Estimates, from a fitted model

# ML-estimated elastic constant C11 [GPa]; ML-estimated formation enthalpy [eV/atom]; ML-estimated elastic modulus [gigapascals]; ML-estimated total thermal conductivity [W/(cm K)]; ML-estimated Debye temperature θ_D [kelvins]
YbCd3 [Pm-3m], 82 -0.31 66 0.383 192
Ho0.99Er0.01Ni2B2C, 290 -0.52 200 0.232 425
intermetallic FeCoIn, 187 0.02 126 0.132 287
Mo3Sb5.26Te1.74, 182 -0.17 157 0.0419 289
intermetallic TaNbV, 260 -0.06 135 0.164 274
V0.6W0.4, 337 -0.06 180 0.54 343
intermetallic Fe1.28Ni0.72, 147 -0.02 142 0.69 371
intermetallic Eu0.9La0.1, 21.9 -0.10 21.4 0.0176 122
Cs2Mn2I3Cl3, 27.4 -1.6 18.0 0.0058 128
CaZn2Ge2Ni, 143 -0.45 105 0.294 331
thulium vanadium oxide Tm5VO10, 245 -3.7 186 0.0218 407
intermetallic Ta0.08Al0.8096Ga0.0704Ni3.04, 237 -0.39 217 0.205 459
ordered K0.5Cs0.5F [Fm-3m, No. 225], 56 -2.9 34.8 0.0127 228
rhodium tantalum iron oxide RhTa2FeO8, 308 -2.4 222 0.0430 466
intermetallic Gd5Sn3 [P6_3/mcm, No. 193], 117 -0.8 88 0.0168 217
calcium yttrium fluoride Ca0.3Y0.32F2.7, 56 -2.9 38.4 0.0185 286
NaDyVInSe6, 55 -1.1 41.6 0.0071 189
intermetallic W0.9Sc0.1, 438 -0.01 332 0.87 356
zinc silver fluoride ZnAg3F5, 94 -1.6 39.3 0.0113 209
intermetallic Dy0.5Ho0.5, 73 -0.07 62 0.095 177
intermetallic Ni0.91Fe0.09 [Fm-3m, No. 225], 260 -0.06 225 0.95 457
intermetallic TaVMo, 340 -0.11 185 0.477 326
nickel selenide Ni4Se, 210 -0.12 146 0.088 331
intermetallic SrIn9Co2, 99 -0.18 79 0.272 210
YNi2B2Sn, 246 -0.53 181 0.193 416
intermetallic NbPdV, 291 -0.19 183 0.219 328
Ru2Si2Tm, 267 -0.9 202 0.289 355
rhenium silver tin oxide Re2Ag2SnO10, 90 -1.4 52 0.0105 223
intermetallic Al0.8Ir6.29Pd0.03W0.88, 555 -0.36 508 0.362 393
lead magnesium niobium oxide PbMg0.1Nb0.9O3, 165 -2.3 113 0.0129 317
Mg2InO3Cl, 187 -2.5 129 0.0483 444
K5P5FeCl6O13 [P4/nmm, No. 129], 55 -2.3 34.2 0.0164 290